At the ML-r2SCAN level, SrCuSi in P2_1/c, no. 14 shows a formation energy of -0.4 eV/atom.